# Predictions of a model fitted to DFT for possibly hypothetical materials (not calculations)

At the ML-r2SCAN meta-GGA level, Ra4InNb3O12 [Im-3m] shows a hydrostatic bulk modulus of 161 GPa.
At the ML-r2SCAN shifted to the HSE06 gap level, KLiBeH4 [Pnma] shows a Abbe number of 32.